Machine-learning estimates for materials that may not exist (not first-principles results)

Formula  Symmetry  Method  Remark  Result
ZnSr2SbP  Cmc21, #36  ML-r2SCAN+rVV10  -  m_h* 0.276 m₀
RhNi2Ca2  Immm, #71  ML-r2SCAN meta-GGA  -  B_0 84 GPa
PbHf0.25Ti0.75O3/KTaO3 on YInO3(001)  -  an ML model of a dielectric-dependent hybrid with spin–orbit coupling  this method failed a lab check  CBM of KTaO3 relative to PbHf0.25Ti0.75O3 0.26 eV
Ag2F(10-10) [P-3m1]/As2S3(010) [P21/c]  -  ML-r2SCAN+rVV10 with HSE06 band edges  this method failed a lab check  n-type Schottky barrier height 1.11 eV
GaBeZr4N2  P-6m2, #187  ML-r2SCAN meta-GGA  -  free-carrier plasma frequency 3.38 eV
YC2 contact on InP(001)  -  ML-r2SCAN meta-GGA  -  interface energy per unit area -0.38 J/m2
amorphous aluminum-arsenic-tellurium-sulfur (24 at.% Al, 21 at.% As, 49 at.% Te and 6 at.% S)  -  ML-r2SCAN with HSE06's shift  a learned potential made the glass; this method failed a lab check  estimated band gap energy by the Tauc method 1.04 eV
YSn3 contact on H-terminated diamond(001)  -  ML-r2SCAN meta-GGA  -  interface energy per unit area 0.70 J/m2